At the ML-r2SCAN meta-GGA level, Zr<sub>5</sub>NiSe<sub>7</sub>S<sub>2</sub> (space group I4<sub>1</sub>/amd) shows a states at the Fermi level of 0.28 per eV per atom.

According to ML-r²SCAN+rVV10 shifted to the HSE06 gap, Mo<sub>3</sub>Te<sub>2</sub>Se<sub>7</sub>Cl<sub>10</sub> (space group P-1) has a birefringence at long wavelengths of 0.23.